Crystal; Space group; Method; Mean interband ε2 from 800 to 2500 nm
La6Sc2MnCu8Ag3; Pm; ML-r2SCAN; 47.4
Ca2Au2Al; Fdd2; ML-r2SCAN; 44.5
SrAg4Zn6; P-6m2; ML-r2SCAN; 55.0
Mg2In3Rh3; Pmmm; ML-r2SCAN; 28.6
La5YIn6; Immm; ML-r2SCAN; 38.3
CaTeP2; R-3m; ML-r2SCAN; 10.8
PdAuSb3; Pm; ML-r2SCAN; 47.6
Ag3CrS4; I-42m; ML-r2SCAN; 8.7